Approximate values: calculated results with some random noise added.

Here the binding energy (positive if they attract) (between neutral defects) for a pair made of Ge on the Al site and Sc on the Al site in wurtzite aluminum nitride is given by approximate hybrid DFT (HSE06) as about 0.44 eV.
Entry for a pair made of substitutional Al and a Co interstitial defect in c-silicon: approximate hybrid DFT (HSE06) binding energy (positive if they attract) (between neutral defects) = about 1.5 eV.
The approximate hybrid DFT (HSE06) result for the binding energy (positive if they attract) (between neutral defects) of Be on Al's site next to C on N's site in wurtzite AlN (P63mc) is about 1.19 eV.
For a pair made of substitutional As and substitutional Si in germanium-I, the binding energy (positive if they attract) (between neutral defects) expected from approximate hybrid DFT (HSE06) is -0.03 eV.
We consider a pair made of Mo on the In site and a H interstitial defect in bixbyite indium oxide (Ia-3), for which the approximate hybrid DFT (HSE06) binding energy (positive if they attract) (between neutral defects) is -0.3 eV.
If you need the binding energy (positive if they attract) (between neutral defects) for a pair made of Cl on the S site and P on the S site in molybdenite (molybdenum disulfide) (P6₃/mmc), approximate hybrid DFT (HSE06) gives about 1.4 eV.
[approximate hybrid DFT (HSE06)] The binding energy (positive if they attract) (between neutral defects) for a pair made of B on the Si site and Ge on the Si site in low quartz (silica) is 0.40 eV.
Method: approximate hybrid DFT (HSE06); property: binding energy (positive if they attract) (between neutral defects); structure: a pair made of Mg on the Zn site and the O vacancy in B4 zinc oxide; value: about -0.58 eV.
For a pair made of substitutional C and a F interstitial defect in diamond cubic silicon, the binding energy (positive if they attract) (between neutral defects) expected from approximate hybrid DFT (HSE06) is 0.52 eV.
Property: binding energy (positive if they attract) (between neutral defects); system: the Ga–vacancy pair in diamond-cubic germanium (Fd-3m); approximate hybrid DFT (HSE06) value: 0.84 eV.
Method: approximate hybrid DFT (HSE06); property: binding energy (positive if they attract) (between neutral defects); structure: a pair made of Be on the Ga site and a Be interstitial defect in wurtzite gallium nitride (P6₃mc); value: 4.7 eV.
Modelling a pair made of a H interstitial defect and a N interstitial defect in 4H-silicon carbide (remark: N_i can rearrange into a lower defect) with approximate hybrid DFT (HSE06), one finds that the binding energy (positive if they attract) (between neutral defects) is 3.2 eV.
Note on a pair made of substitutional Sn and a Na interstitial defect in c-silicon: binding energy (positive if they attract) (between neutral defects) with approximate hybrid DFT (HSE06) is 0.19 eV.
At the approximate hybrid DFT (HSE06) level, the binding energy (positive if they attract) (between neutral defects) for a pair made of Ge on the Si site and N on the O site in quartz (silica) (P3₂21) is about -0.1 eV.
Checked the approximate hybrid DFT (HSE06) binding energy (positive if they attract) (between neutral defects) for a pair made of Sc on the Zr site and Si on the Zr site in monoclinic zirconia (P2₁/c) and got 0.77 eV.
Using approximate hybrid DFT (HSE06), we find that the binding energy (positive if they attract) (between neutral defects) for Si on Hf's site next to Si on Hf's site in HfO2 (Pca21) is about 1.05 eV.
System: Mg on Hf's site next to Ti on Hf's site in monoclinic HfO2 (P21/c); functional: approximate hybrid DFT (HSE06); binding energy (positive if they attract) (between neutral defects): 0.31 eV.
